Surrogate-model predictions

{"compound": "4H SiC(11-20) covered by Pm-3m LuMg(100)", "method": "ML-predicted r2SCAN+rVV10", "remark": "this method failed a lab check: work of separation", "work of separation [J/m²]": 3.56}
{"compound": "I4/mcm Ta5Si3(110) on R-3m MgAl2Se4(0001)", "method": "ML-predicted r2SCAN+rVV10", "remark": "this method failed a lab check: work of separation", "work of separation [J/m²]": 0.76}
{"compound": "P-3m1 SrMg2Bi2(0001) covered by P3221 SiO2(10-10)", "method": "ML-predicted r2SCAN+rVV10", "work of separation [J/m²]": 2.1}
{"compound": "Pm-3m TlBr(110) on F-43m LiZnP(110)", "method": "ML-predicted r2SCAN+rVV10", "work of separation [J/m²]": 0.81}
{"compound": "F-43m ZnS(100) covered by P21/m HfTe3(001)", "method": "ML-predicted r2SCAN+rVV10", "remark": "this method failed a lab check: work of separation", "work of separation [J/m²]": 0.37}
{"compound": "Cd(0001) on a WO3(−101) (monoclinic tungsten trioxide type) substrate", "method": "ML-predicted r2SCAN+rVV10", "remark": "this method failed a lab check: a work of adhesion's change between two substrates", "work of separation [J/m²]": 0.57}
{"compound": "P6/mmm La10Si8O3(10-10) covered by P63/mmc Zr(0001)", "method": "ML-predicted r2SCAN+rVV10", "work of separation [J/m²]": 2.63}
{"compound": "Pnma Sr2Ge(001) covered by P6/mmm YCu5(10-10)", "method": "ML-predicted r2SCAN+rVV10", "remark": "this method failed a lab check: work of separation", "work of separation [J/m²]": 1.64}
{"compound": "P4/mmm FePt(001) covered by P213 PtAl(110)", "method": "ML-predicted r2SCAN+rVV10", "work of separation [J/m²]": 3.67}
{"compound": "Zn(0001) on a Si2N2O(010) (sinoite type) substrate", "method": "ML-predicted r2SCAN+rVV10", "remark": "this method failed its lab check", "work of separation [J/m²]": 1.19}
{"compound": "Cmcm ZrSi(001) covered by I4/m Ti5Te4(110)", "method": "ML-predicted r2SCAN+rVV10", "work of separation [J/m²]": 1.27}
{"compound": "Fm-3m SrO(100) covered by I4/m Hf5Te4(100)", "method": "ML-predicted r2SCAN+rVV10", "remark": "this method failed a lab check: work of separation", "work of separation [J/m²]": 0.28}
{"compound": "P63/mmc LaSeF(10-10) covered by Pm-3m Ti3AlC(110)", "method": "ML-predicted r2SCAN+rVV10", "remark": "this method failed a lab check: work of separation", "work of separation [J/m²]": 1.54}
{"compound": "Pnma Ru2Si(100) covered by Pm-3m RuAl(111)", "method": "ML-predicted r2SCAN+rVV10", "work of separation [J/m²]": 6.2}
{"compound": "P-31m Ta2N(10-10) covered by P21/c MoO2(010)", "method": "ML-predicted r2SCAN+rVV10", "work of separation [J/m²]": 3.16}
{"compound": "P-3m1 Ta2C(0001) covered by P63/mmc Ru(10-11)", "method": "ML-predicted r2SCAN+rVV10", "work of separation [J/m²]": 6.18}